Compound, Symmetry, Theory, Predicted absorption onset relative to the band gap [eV]
La3LuO6 (lanthanum lutetium oxide), P-6m2, ML-r2SCAN shifted to the HSE06 gap, 0.532